ML-HSE06 predicts that amorphous aluminum lanthanum oxide (La/(Al+La) = 0.05) (remark: a learned potential made the glass) has a predicted E_g (with band tails) of 5.27 eV.
ML-r2SCAN+D3 predicts that amorphous Si–As–Sb–Se (24 at.% Si, 10 at.% As, 15 at.% Sb and 51 at.% Se) (remark: a learned potential made the glass) has a predicted energy gap excluding band tails of 1.77 eV.